Learned estimates of DFT results for real and hypothetical materials

ZnSr2Ba8 (Immm, #71) by ML-r2SCAN → ΔHf 0.01 eV per atom
RbBa3CBr5F4 (P-42m, #111) by ML-r2SCAN+rVV10 → shear modulus μ 10.9 GPa
BiMn15Y7P14 (P1, #1) by ML-r2SCAN, quasi-harmonic to first order → average linear CTE at 300 K (r2SCAN) 12.7 ×10⁻⁶ K⁻¹
Ta2C on AlN(0001) by ML-r2SCAN with HSE06 band edges (remark: this method failed a lab check) → φBn 1.95 eV
B-terminated VB2(0001)–Ba(110) interface by ML-r2SCAN+rVV10 (remark: this method failed a lab check) → ideal work of separation 2.83 J/m²
(001)-oriented Al7O9 surface (P21/m, #11) by ML-r2SCAN → surface formation energy 0.76 J/m²
amorphous Zn48Y44Ta8 oxide by ML-r2SCAN (remark: a learned potential made the glass) → dielectric constant κ (static) 17.5
amorphous boron aluminum magnesium oxide (Al/(B+Al+Mg) = 0.21, Mg/(B+Al+Mg) = 0.12) by ML-r2SCAN with HSE06's shift (remark: a learned potential made the glass; this method failed a lab check) → estimated E_Tauc 7.16 eV